Predictions of a model fitted to DFT for possibly hypothetical materials

## cubic Pb16Ti15GeO48 (Pn-3m)
ML-HSE results
reflectance R (hν < Eg): 0.18

## CaTiO3 (P6/m)
ML-r2SCAN shifted to the HSE06 gap results
real part of the complex refractive index at 589 nm: 1.9

## Tb3Cu3P4 (I-43d)
ML-r²SCAN results
largest squared thickness coupling factor: 1.1 %

## orthorhombic LaPt2Si (Pnma)
ML-r²SCAN results
hyperbolic spectral bandwidth Δ(ħω): 0.00 eV

## R-3m RbLuS2(10-14) on F-43m TiCoSb(110)
ML-r2SCAN+rVV10 results
shortest interatomic distance across the interface: 2.3 Å

## K8Hg2In5VTe16 (I-4m2)
ML-r2SCAN+rVV10 results
total magnetic moment per atom: 0.00 μB per atom

## orthorhombic perovskite ScYO3
ML-HSE results
electronic polarizability: 7 Å³ per formula unit

## Ca5MnCl12 (C2/m)
ML-r2SCAN+U+rVV10 results
estimated minimum direct energy gap: 4.7 eV

## tetragonal SrCu2O2 (I4_1/amd)
ML-r²SCAN results
effective LO phonon energy ħω_LO: 29 meV

## Ba4Sr3Ag2PtAu4 (R3m)
ML-r2SCAN+rVV10 results
Im ε_inter at ħω = 0.5 eV: 41

## orthorhombic ScZn2Ga (Cmc2_1)
ML-r²SCAN results
colour parameter L*: 79

## orthorhombic RbCd2AuS4 (Cmmm)
ML-r2SCANh results
atomic volume: 25 Å³/atom

## Zn6Ga6Cu6Ag (R-3)
ML-r²SCAN results
Im ε_inter at ħω = 1.5 eV: 30

## Y3Sn2Al4 (Pbam)
ML-r²SCAN results
Im ε_inter at ħω = 3 eV: 18

## trigonal YbCd2Sb2 (P-3m1)
ML-r2SCAN+rVV10 results
Im ε_inter at ħω = 1.25 eV: 5.8

## tetragonal Fe2TiMg (P4/mmm)
ML-r²SCAN results
ε1 at 633 nm: 0

## BaV13O18 (P1)
ML-r2SCAN+U and HSE06 results
largest thickness-shear coupling k²: 3 %

## monoclinic C10H8MnO6 (C2/c)
ML-r2SCAN+rVV10 results
vibrational free energy at 100 K: 189 meV per atom

## monoclinic Cu2ZrSe3 (P2_1/m)
ML-r2SCAN+rVV10 results
lateral contraction ratio ν: 0.29

## triclinic MgSb2F12 (magnesium hexafluoroantimonate) (P-1)
ML-r2SCAN + spin-orbit coupling results
valence-band spin-splitting coefficient α: 0.000 eV Å

## trigonal HfZrGe2Os2 (P-3m1)
ML-r²SCAN results
ρλ product along the best axis: 13 ×10⁻¹⁶ Ω m²

## tetragonal SrFeCoP2 (I-4m2)
ML-r²SCAN results
total magnetic moment per atom: 0.00 μB per atom

## C10H11Br3O2S (P21)
ML-r2SCAN+rVV10 results
electron effective mass along c: 5 m_0

## orthorhombic Ga2SeS2 (Pna2_1)
ML-r²SCAN results
maximum shear piezoelectric response d_shear: 6 pC/N

## orthorhombic Cu6P2SeCl12 (Pnma)
ML-r²SCAN results
K/μ: 2.3

## orthorhombic Sr2SnTeSe5 (Cmc2_1)
ML-r2SCAN+rVV10 results
estimated band-gap energy (incl. SOC): 0.0 eV

## CsNbSCl4 (C2)
ML-r2SCAN+rVV10 results
valence-band density-of-states effective mass: 9 m_0

## tetragonal Sr2PtAu3Ge4 (P-4m2)
ML-r²SCAN results
formation energy with SOC: -0.6 eV/atom

## KMg3SiAuO3 (P-1)
ML-r2SCAN shifted to the HSE06 gap results
Δn at 589 nm: 1.0

## tetragonal Cs2OsO2Br4 (I4/mmm), indium substituting for cesium, in the growth limit that most favours this defect
ML-r2SCAN with HSE06 band edges results
remark: further charges may be stable
charge-state 0 formation energy (EF at the VB maximum): 1.8 eV

## monoclinic Au3AlN4 (Cm)
ML-r²SCAN results
energy distance from the lowest conduction band to the next: 1.5 eV

## BaGa2Te4 (P4/nbm)
ML-r2SCAN+rVV10 results
stiffness matrix element C13: 14 GPa